Output of a DFT surrogate for known or invented materials:

[ML-r2SCAN with spin–orbit coupling] BaSr2V2O8 [R-3m, rhombohedral]: spin splitting ΔE_VB = 0.0 meV